# ML estimates for known or invented materials

Fm-3m Al(100) on P63/mcm Mn5Sn3(10-10) | ML-r2SCAN+rVV10 (remark: this method failed a lab check) | work of separation: 2.11 J/m²
cubic DyMoSc3SnW2 in Fm-3m | ML-DFT (r2SCAN) | shear modulus: 48.4 GPa